ML-DFT-r2SCAN predicts that Cu7Pt (I4/mmm, no. 139) has a predicted energy band gap of 0.0 eV.
ML-r2SCAN+rVV10 gives Ba3GaBi3 (Cmce, no. 64) a predicted energy band gap of 0.2 eV.